A machine-learned model estimated all of the following values to approximate the stated functional; they are not calculations or measurements. Some random noise has been added.

Using surrogate r2SCAN, we find that the segregation energy (dopant energy at the best interface site minus that inside the semiconductor) for the amorphous Ta0.7La0.3O2.2/Si(001) heterointerface hosting an interstitial Pt atom (remark: an idealized interface; a learned potential made the glass) is -0.54 eV.
The surrogate r2SCAN functional places the dopant segregation energy (best interface site relative to the semiconductor interior, negative if the interface is preferred) for Mg on a host lattice site at the interface that SiGe(110) forms with Gd (hcp) (remark: an idealized interface) at -1.2 eV.
Entry for an extra Ru atom between lattice sites located at the Si(110)/Mo3Ge boundary (remark: an idealized interface): surrogate r2SCAN interface segregation energy (referenced to the dopant inside the semiconductor, negative if the best interface site attracts it) = -2.50 eV.
In surrogate r2SCAN, the bulk-to-interface transfer energy (dopant energy at the best interface site minus that in the semiconductor) associated with substitutional Sb sitting between the FeCo2Si (Heusler type) film and the Si(110) surface (remark: an idealized interface) is -1.1 eV.
For an extra Na atom between lattice sites located at the Si(001)/YGa6 (relaxed from COD 1523759) boundary (remark: an idealized interface), surrogate r2SCAN gives the segregation energy (energy change on moving the dopant from inside the semiconductor to its most stable interface site) as -1.64 eV.
Result for Mg on a host lattice site where WN (WC type) meets Si(110) (remark: an idealized interface), surrogate r2SCAN level, interface segregation energy: -3.8 eV.
We consider a single Cl interstitial at an interface site in the TiB2/Si(111) stack (remark: an idealized interface), for which the surrogate r2SCAN segregation energy (minimum dopant energy over interface sites minus its energy within the semiconductor) is about -1.6 eV.
The segregation energy per dopant atom that surrogate r2SCAN assigns to the Sn-on-Si substitution sitting between the HfGe2 (C49) film and the Si(001) surface (remark: an idealized interface) is 0.1 eV.
Evaluating the interfacial segregation energy for an interstitial Zn atom at the boundary between Si(111) and a film of W (bcc) (remark: an idealized interface) with surrogate r2SCAN gives about -1.7 eV.
With surrogate r2SCAN, the dopant segregation energy (best interface site relative to the semiconductor interior, negative if the interface is preferred) for one O atom in an interstitial position at the plane of contact between PtSi and Ge(111) (remark: an idealized interface) is about -0.17 eV.
Our surrogate r2SCAN estimate of the bulk-to-interface transfer energy (dopant energy at the best interface site minus that in the semiconductor) for the Te-on-Ge substitution at the plane of contact between Yb3Si5 and Ge(001) (remark: an idealized interface) is -2.6 eV.
For Te on a host lattice site at the interface between V3Ge and Si(111) (remark: an idealized interface), surrogate r2SCAN gives the segregation energy (dopant energy at the best interface site minus that inside the semiconductor) as about -1.3 eV.
Evaluating the interfacial segregation energy for one Al atom in place of a host Si atom located at the Si(111)/La boundary (remark: an idealized interface) with surrogate r2SCAN gives -0.8 eV.
Result for a single Ni interstitial at the interface of amorphous Al2O3 on Si(001) (remark: an idealized interface; a learned potential made the glass), surrogate r2SCAN level, segregation energy per dopant atom: -0.4 eV.
For substitutional P on the Si site at the boundary between Si(111) and a film of BaGe (remark: an idealized interface), the surrogate r2SCAN dopant segregation energy (positive if the dopant prefers the semiconductor interior to every interface site) is about -1.4 eV.
Surrogate r2SCAN puts the segregation energy (energy change on moving the dopant from inside the semiconductor to its most stable interface site) for the Zn-on-Ge substitution at the junction of Re and Ge(001) (remark: an idealized interface) at -0.94 eV.
Surrogate r2SCAN dopant segregation energy for one Li atom in an interstitial position where Zr meets Ge(111) (remark: an idealized interface): about -0.8 eV.
In this work, the segregation energy (best interface site versus semiconductor bulk, negative values favour pile-up) for the Zn_Si substitutional defect at the buried interface of Mn5Ge3-covered SiGe(110) (remark: an idealized interface) at the surrogate r2SCAN level is -1.3 eV.
